Neural-network predictions for materials that may not exist (not first-principles results)

When ThHfN2 (Pnma, orthorhombic) is calculated with ML-r2SCAN, the bulk modulus is 211 GPa.